Rough figures, taken from calculations and perturbed at random.

The approximate r2SCAN value of the unrelaxed work of separation for crystalline NbW on amorphous ZrO2 (remark: a learned potential made the glass) is about 3.02 J/m².
For a system consisting of the Ga<sub>0.4375</sub>In<sub>0.5625</sub>As/Ga<sub>0.75</sub>In<sub>0.25</sub>Sb heterojunction grown on InAs(001), the approximate HSE06 + SOC hole barrier from the first layer into the second is -0.54 eV.
Modelling diffusion of Rh-site Mg via Rh vacancies in fcc Rh with approximate r2SCAN, one finds that the solute-vacancy binding energy (positive if they attract) is 0.12 eV.
The value we adopt for the approximate r2SCAN+rVV10 unrelaxed work of separation of monolayer arsenene on Ni(100) is about 2.18 J/m².
What does approximate HSE06 + SOC give for the electron barrier from the first layer into the second of the Ga<sub>0.6875</sub>Al<sub>0.3125</sub>P/AlP heterojunction grown on GaP(001)? about -0.2 eV.
Turning to P on N's site next to interstitial N in wurtzite GaN (P63mc) (remark: P_N–N_i(+5) has rearranged away from the named sites; P_N–N_i(+5) may not be converged; P_N–N_i(+3) has rearranged away from the named sites; the host may rearrange around P_N–N_i(+5)), the approximate HSE06 transition level below conduction band (+5/+3) amounts to 2.80 eV.
The segregation energy (from the interior of Si0.5Ge0.5) obtained with approximate r2SCAN for Li as an interstitial at the interface of Si0.5Ge0.5 on Si(111) (0.65×10¹⁴ per cm²) (remark: the alloy is an ordered stand-in) is about 0.09 eV.
Next is H<sub>i</sub>–C<sub>N</sub> in wurtzite AlN, where approximate HSE06 puts the binding energy (positive if they attract) (C_N(-1) + H_i(+1) → C_N–H_i(0)) at 2.00 eV.
For the metastable transition level above valence band (+1/0) for F on O's site next to Ta on Hf's site in HfZrO4 (Pc, an ordered alloy), the approximate PBE0 value is 5.5 eV.
Within the approximate r2SCAN+rVV10 with HSE06 band edges approximation, the electron barrier from the lower sheet into the upper for a vertical W<sub>0.25</sub>Mo<sub>0.75</sub>Te<sub>2</sub>/PtTeS heterostructure of monolayers (remark: unreliable, as it has next to no gap) takes the value about 0.52 eV.
At the approximate r2SCAN+rVV10 with HSE06 band edges level, the hole barrier from the lower sheet into the upper for a vertical PtSeS/HfSe<sub>2</sub> heterostructure of monolayers (remark: this method failed a lab check: barrier for holes) is about 1.24 eV.
For SiGe(110)/ScAlN<sub>2</sub>(110) [wurtzite (10-10)], we find the approximate r2SCAN+rVV10 with HSE06 band edges conduction offset (film less substrate) to be about -1.23 eV.
The predicted top of the highest hop in which the guest moves for diffusion of Si-site Te via Si vacancies in 3C-SiC (+1 charge state, unpaired electrons: 1), using approximate r2SCAN, is about 4.69 eV.
